Estimates, from a fitted model

Columns: ML-estimated Young's modulus [GPa]; ML-estimated θ_D [kelvin]; ML-estimated bulk modulus K [GPa]
CrInSi 150 361 90
Na4Si20.7Ge2.3 (Pm-3n) 110 470 80
Mn2P6O11 60 370 43
HfV1.94P0.06O7 80 362 59
SRu 190 413 190
CaZr2O5 200 561 150
Bi3BOF10 54 241 50
SiMo5C2 340 503 280